Surrogate-model predictions

At the estimated HSE06 level, the +2 state of vacancy-assisted Hf on Ga sites (with V_Ga) in zinc-blende GaSb shows a migration barrier of 1.89 eV.

According to surrogate HSE06, S_C with a neighbouring V_C with charge -2 in SiC (F-43m) (3C) has a kinetic barrier to long-range diffusion of 4.09 eV.

At the ML-HSE06 level, S migration by the interstitial mechanism in GaP (F-43m) (zinc-blende, charge 0) shows a migration barrier of 0.94 eV.

According to ML-estimated r2SCAN, W atom at an interstitial site [+2] in BeO (P63mc) (wurtzite) has a migration barrier of 2.09 eV.